Neural-network predictions for known or invented materials:

We ran ML-r2SCAN+rVV10 on amorphous Si<sub>20.1</sub>La<sub>10.8</sub>Ba<sub>6.3</sub>O<sub>62.8</sub> (remark: a learned potential made the glass) and found that its Young's modulus is 65 GPa.

We ran ML-GGA-PBEsol on MnCoSi2 (P4/mmm) and found that its formation energy from the elements is -0.57 eV per atom.

We ran ML-r2SCAN with HSE06 band edges on the WIr/Si(001) contact (remark: this method failed a lab check) and found that its Schottky barrier Φ<sub>n</sub> is 0.60 eV.

When VNiZn<sub>2</sub> (Fm-3m) is calculated with ML-r2SCAN, quasi-harmonic to first order, the r²SCAN orientation-averaged coefficient of linear thermal expansion at 300 K is 13.3 ×10⁻⁶ K⁻¹.